Surrogate-model predictions

MnSb (10-11) on a CdAs2 (100) substrate | estimated r2SCAN+rVV10 (remark: this method failed a lab check: work of separation) | work of separation 1.18 J/m²
Fm-3m MgS(100) on Pn-3m Cu2O(111) | estimated r2SCAN+rVV10 | work of separation 1.06 J/m²
Fd-3m SrPd2(100) on P-6m2 LiPd(0001) | estimated r2SCAN+rVV10 | work of separation 2.11 J/m²
P6/mmm YGa2(0001) on Pm-3m YAg(100) | estimated r2SCAN+rVV10 | work of separation 3.04 J/m²
CuPd (110) in contact with Ta2C (01−11) | estimated r2SCAN+rVV10 (remark: this method has passed no lab check, and failed one on pairs that react) | work of separation 3.77 J/m²
V(110) on WB(112) (α-MoB structure) | estimated r2SCAN+rVV10 (remark: this method has passed no lab check, and failed one on pairs that react) | work of separation 5.48 J/m²
TaSi2 (0001) on a SrZn2As2 (10-11) substrate | estimated r2SCAN+rVV10 (remark: this method failed a lab check: work of separation) | work of separation 1.45 J/m²
Sr(111) on La2O3(0001) (A-type sesquioxide structure) | estimated r2SCAN+rVV10 (remark: this method failed a lab check: a work of adhesion's change between two substrates) | work of separation 0.71 J/m²
Nb3B2 (110) on a HoN (100) substrate | estimated r2SCAN+rVV10 (remark: this method failed a lab check: work of separation) | work of separation 2.76 J/m²
FeNi (100) on an InSb (110) substrate | estimated r2SCAN+rVV10 (remark: this method failed a lab check: work of separation) | work of separation 1.94 J/m²
V2C (010) on an YNbO4 (22-1) substrate | estimated r2SCAN+rVV10 (remark: this method failed a lab check: work of separation) | work of separation 2.54 J/m²
Zr3Te (100) on an AlInN2 (100) [wurtzite (11-20)] substrate | estimated r2SCAN+rVV10 (remark: this method failed a lab check: work of separation) | work of separation 3.17 J/m²
Rh (001) in contact with SnO (001) | estimated r2SCAN+rVV10 (remark: this method failed a lab check: a work of adhesion's change between two substrates) | work of separation 2.38 J/m²
Nb3Au (111) on a CoSi2 (111) substrate | estimated r2SCAN+rVV10 | work of separation 4.16 J/m²
Mo5Si3 (110) on a FePd (101) substrate | estimated r2SCAN+rVV10 | work of separation 3.8 J/m²
P63/mcm Zr5Al3C(10-11) on P63/mmc Be(0001) | estimated r2SCAN+rVV10 | work of separation 3.08 J/m²
Fd-3m HfMo2(110) on P-3m1 MgO2H2(0001) | estimated r2SCAN+rVV10 (remark: this method failed a lab check: work of separation) | work of separation 1.03 J/m²
Fm-3m Yb(110) on Cmcm AgCuS(110) | estimated r2SCAN+rVV10 (remark: this method failed a lab check: work of separation) | work of separation 2.31 J/m²
Mo(110) on KBr(110) (rock salt structure) | estimated r2SCAN+rVV10 (remark: this method failed a lab check: a work of adhesion's change between two substrates) | work of separation 0.6 J/m²
Rh (100) on a CoSi2 (110) substrate | estimated r2SCAN+rVV10 | work of separation 4.83 J/m²
Cmcm TiSi2(010) on R-3m Sb2Te2Se(0001) | estimated r2SCAN+rVV10 (remark: this method failed a lab check: work of separation) | work of separation 1.19 J/m²
SrPd5 (0001) on a NdZn (111) substrate | estimated r2SCAN+rVV10 | work of separation 3.95 J/m²
LiPb (11-20) on a ZrTe (10-10) substrate | estimated r2SCAN+rVV10 | work of separation 0.54 J/m²
VN (100) on a CoSi2 (111) substrate | estimated r2SCAN+rVV10 | work of separation 1.5 J/m²